1. AlAu2 in I4/mmm, Au and Al on each other's sites, charge: 0: ML-DFT (r2SCAN) total energy change on exchanging the positions of two nearby atoms 1.21 eV
2. Ti₂Pt₃ in P4/nmm, No. 129, (Pt_Ti + Ti_Pt) defect complex, charge: 0: ML-DFT (r2SCAN) total energy change on exchanging the positions of two nearby atoms 1.76 eV
3. CoPd₄Pt₃ in C2/m, No. 12, (Pd_Pt + Pt_Pd) defect complex, charge: 0: ML-DFT (r2SCAN) total energy change on exchanging the positions of two nearby atoms -0.01 eV
4. Sc₅Os₂O₁₂ in C2/m, No. 12, (Os_Sc + Sc_Os) defect complex, charge: 0: ML-DFT (r2SCAN) total energy change on exchanging the positions of two nearby atoms 1.87 eV
5. Cr3Sb in Pm-3n, Cr and Sb on each other's sites, charge: 0: ML-DFT (r2SCAN) total energy change on exchanging the positions of two nearby atoms 1.93 eV
6. Ga2SbAs in P-4m2, As and Sb on each other's sites, charge: 0: ML-r²SCAN+rVV10 total energy change on exchanging the positions of two nearby atoms -0.16 eV
7. CeMn₅CuGe₃ in P1̄, No. 2, (Mn_Ge + Ge_Mn) defect complex, charge: 0: ML-DFT (r2SCAN) total energy change on exchanging the positions of two nearby atoms 1.48 eV
8. C₁₁H₁₅Cl₂NO₂ in P2₁, No. 4, (H_N + N_H) defect complex, charge: 0: ML-DFT (r2SCAN) total energy change on exchanging the positions of two nearby atoms 1.16 eV
9. Ba₆Lu₅UO₂₁ in P2/c, No. 13, (Lu_Ba + Ba_Lu) defect complex, charge: 0: ML-DFT (r2SCAN) total energy change on exchanging the positions of two nearby atoms 2.58 eV
10. SrPd in Cmcm, No. 63, (Sr_Pd + Pd_Sr) defect complex, charge: 0: ML-DFT (r2SCAN) total energy change on exchanging the positions of two nearby atoms 3.96 eV
11. tungsten dinitride (WN₂) in Fd3̄m, No. 227, (W_N + N_W) defect complex, charge: 0: ML-DFT (r2SCAN) total energy change on exchanging the positions of two nearby atoms 6.04 eV
12. Li₃Be₃As₂P in P4/nmm, No. 129, (Be_As + As_Be) defect complex, charge: 0: ML-DFT (r2SCAN) total energy change on exchanging the positions of two nearby atoms 3.99 eV